AgScO2 (space group I-42d) was studied in ML-DFT-r2SCAN, where its high-frequency dielectric constant equals 4.31. Within ML-DFT-r2SCAN, amorphous CaMgSi (atomic ratio Ca:Mg:Si = 57:23:20) (remark: a learned potential made the glass) is found to have a formation energy of -0.13 eV/atom. LiCdInP2 (space group P-1) was studied in ML-DFT-HSE06, where its estimated energy band gap equals 1.31 eV. Fr4KF5 (space group I4/m) was studied in ML-DFT-HSE06, where its estimated energy band gap equals 6.38 eV. Y4OS5 (space group P21, #4) was studied in ML-GW (G0W0@r²SCAN), where its estimated energy band gap equals 3.53 eV. Within ML-r²SCAN+rVV10, amorphous Hf17.2Al10.6La8.8O63.4 (remark: a learned potential made the glass) is found to have a volumetric mass density of 7.10 g/cm³. A (10-17)-oriented surface of In3Nb2N5 (space group P63/mmc, #194) was studied in ML-DFT-PBEsol, where its specific surface energy equals 1.06 J/m2. Within ML-r²SCAN+rVV10, amorphous Hf–La–O–N (35.4 at.% Hf, 1.9 at.% La, 40.8 at.% O and 21.9 at.% N) (remark: a learned potential made the glass) is found to have an elastic modulus of 157 GPa. Within ML-DFT-r2SCAN, Zn in Ag at 600 K is found to have a free energy of solute segregation to grain boundaries of -0.14 eV. Within ML-r²SCAN+rVV10 with HSE06 band edges, the point defect La_i in LaSb3Te6 (space group R-3m, #166) (remark: further charges may be stable) is found to have a (+/0) defect level above the top of the valence band of 0.92 eV. Within ML-r²SCAN+rVV10, C2H5LiS (lithium ethanethiolate) (space group P21/c, #14) is found to have a conduction-band effective mass of 1.36 m_0. ZnWO4 (010) covered by Pd (001) was studied in ML-r²SCAN+rVV10 with HSE06 band edges, where its n-type Schottky barrier equals 1.04 eV.